# ML estimates

Q: What does ML-DFT (r2SCAN) give for Cd9Sc2Te8Se4 (P2_1)?
A: The hole mass is 1.00 m_e.

Task: estimate the ML model of the study of adsorption in HSE06 (starting from r²SCAN's structures) result for the (103) surface of Ti15AgSb6Rh2 (P4/nmm).
Answer: adsorption energy of Cl by HSE06 -2.89 eV

Q: What does ML-DFT (r2SCAN) give for Sr2CaHf2O7 (P-421m)?
A: The electronic permittivity is 3.81.

Task: estimate the ML model of a dielectric-dependent hybrid + spin-orbit coupling result for β-Al1.25In0.25Ga0.5O3/β-Al0.5In0.25Ga1.25O3 on β-Ga2O3(001) (remark: this method failed a lab check).
Answer: hole barrier from the first layer into the second -0.28 eV

Task: estimate the ML-r²SCAN+rVV10 result for a-Al0.39Si0.34Zr0.27O1.523N0.188 (remark: a learned potential made the glass).
Answer: density 3.59 g/cm³

Q: What does ML-r²SCAN+rVV10 with HSE06 band edges give for the K(110)–rock salt-structured KCl(001) interface?
A: The electron barrier is 0.87 eV.

Q: What does ML-DFT (r2SCAN) give for SrGeOF4 (Pbcm)?
A: The hole mass is 3.5 m_e.

Task: estimate the ML-r²SCAN with HSE06's shift result for a-As6Te61S33 (at.%) (remark: a learned potential made the glass; this method failed a lab check).
Answer: estimated Tauc gap 0.64 eV

Q: What does ML-DFT (r2SCAN) give for a-Al2O3 covered by PdMn, with 4.5 interfacial O atoms per nm² (remark: a learned potential made the glass; this method failed a lab check)?
A: The effective work function is 5.42 eV.

Task: estimate the ML-r²SCAN with HSE06 band edges result for TaPt3/AlP(110) (remark: this method failed a lab check).
Answer: electron barrier 0.80 eV

Task: estimate the ML-r²SCAN+rVV10 result for amorphous C56Sn44 at 2.008 g/cm³ (remark: a learned potential made the glass).
Answer: formation energy 0.39 eV/atom

Q: What does ML-r²SCAN+U give for CoMg14LiO16 (Pmmm)?
A: The mean electron effective mass is 9.4 m_e.

Task: estimate the ML-DFT (r2SCAN) result for the point defect V_N^× in Rb2GeN2 (P4_2/mbc) (nitrogen chemical potential at its upper limit).
Answer: formation energy 1.81 eV

Task: estimate the ML-DFT (PBEsol) result for Ag5Ni5Po2Te3 (Pmn2_1).
Answer: formation energy -0.03 eV/atom

Task: estimate the ML-r²SCAN+rVV10 result for a PtTe contact to 1L arsenene.
Answer: unrelaxed work of separation 0.32 J/m²

Task: estimate the ML-DFT (r2SCAN) result for K7Sr2CuAs4 (P63).
Answer: hole mass 4.1 m_e

Q: What does ML-r²SCAN+rVV10 with HSE06 band edges give for rhombohedral Ba3P2O8(0001) covered by cubic Ag(111) (remark: this method failed a lab check)?
A: The electron barrier is 4.88 eV.

Q: What does ML-hybrid DFT (HSE06) give for the (0001) surface of Fr3La(PO4)2 (P-3m1) (from the bulk band edges)?
A: The ionization energy is 5.70 eV.

Task: estimate the ML-DFT (r2SCAN) result for PtCu2Au2 (Cmmm).
Answer: bulk modulus 174 GPa

Q: What does ML-HSE06 + spin-orbit coupling give for the AlAs0.1875Sb0.8125/Al0.4375Ga0.5625As0.0625Sb0.9375 heterojunction, coherently strained to (001)-oriented AlAs0.125Sb0.875 (remark: this method failed a lab check)?
A: The electron barrier from the first layer into the second is -0.01 eV.

Task: estimate the ML-DFT (r2SCAN) result for a-Al2O3 covered by Ni3In, with 2 interfacial O atoms per nm² (remark: a learned potential made the glass; this method failed a lab check).
Answer: effective work function 4.66 eV

Q: What does ML-DFT (r2SCAN) give for VCdCaO3Te (P1)?
A: The hole mass is 1.75 m_e.

Task: estimate the ML-hybrid DFT (HSE06) result for the (210) NiSrC2 surface (P4_1) (from the bulk band edges).
Answer: ionization energy 3.43 eV

Q: What does ML-r²SCAN on a learned potential's paths give for Ni vacancy hopping in PdNiSi (P4/nmm) (path: the easiest)?
A: The migration barrier is 1.71 eV.

Task: estimate the ML-DFT (r2SCAN) result for Ti3Mn2FeW2 (Pm).
Answer: bulk modulus 167 GPa

Q: What does ML-r²SCAN+rVV10 give for a ZrN(100) contact to 1L MoSi2N4?
A: The unrelaxed work of separation is 0.74 J/m².

Q: What does an ML model of a learned potential give for amorphous Si85La11Y4 oxynitride with 7% N?
A: The density is 2.85 g/cm³.

Q: What does ML-r²SCAN+D3 give for a-Ge43As5Te52 (at.%) (remark: a learned potential made the glass)?
A: The estimated gap without tail states is 0.95 eV.

Task: estimate the ML-DFT (r2SCAN) result for the (221) NbMg2N3 surface (Cmc2_1).
Answer: ionization energy 4.42 eV

Task: estimate the ML-DFT (r2SCAN) result for Sn15Ni9InY20Pm (P2_1/m).
Answer: plasma frequency 1.69 eV

Task: estimate the ML-r²SCAN with HSE06 band edges result for the point defect P_Ga in ordered In0.75Ga0.25P (P-43m) (under the most favorable growth conditions for the defect) (remark: further charges may be stable).
Answer: formation energy with Fermi level in mid gap 1.63 eV

Q: What does ML-r²SCAN+rVV10 give for a-(MgO)0.844(Al2O3)0.121(Nb2O5)0.035 (remark: a learned potential made the glass)?
A: The density is 3.20 g/cm³.